Rough figures, taken from calculations and perturbed at random.

Turning to Zn0.25Cd0.75S0.3125Te0.6875/Hg0.5625Zn0.4375Te on CdSe0.6875Te0.3125(001), the approximate HSE06+SOC conduction band offset E$_c$(Hg$_{0.5625}$Zn$_{0.4375}$Te) − E$_c$(Zn$_{0.25}$Cd$_{0.75}$S$_{0.3125}$Te$_{0.6875}$) amounts to about 0.2 eV.
The short answer is that the approximate HSE06+SOC conduction band offset E$_c$(Hg$_{0.3125}$Cd$_{0.6875}$Se$_{0.125}$Te$_{0.875}$) − E$_c$(MgTe) for MgTe/Hg$_{0.3125}$Cd$_{0.6875}$Se$_{0.125}$Te$_{0.875}$ grown on MgTe(001) is -1.8 eV.
The short answer is that the approximate dielectric-dependent hybrid+SOC conduction band offset E$_c$(β-Al$_{1.25}$Ga$_{0.75}$O$_3$) − E$_c$(β-Al$_{0.75}$Ga$_{1.25}$O$_3$) for β-(Al$_x$Ga$_{1-x}$)$_2$O$_3$ (x = 0.375)/β-(Al$_x$Ga$_{1-x}$)$_2$O$_3$ (x = 0.625) grown on β-Al$_{1.25}$Ga$_{0.75}$O$_3$($\bar{2}$01) is about 0.58 eV.
The short answer is that the approximate HSE06+SOC conduction band offset E$_c$(Zn$_{0.3125}$Cd$_{0.6875}$S$_{0.625}$Se$_{0.3125}$Te$_{0.0625}$) − E$_c$(MgS$_{0.9375}$Te$_{0.0625}$) for MgS0.9375Te0.0625/Zn0.3125Cd0.6875S0.625Se0.3125Te0.0625 on CdS(001) is about -1.40 eV.
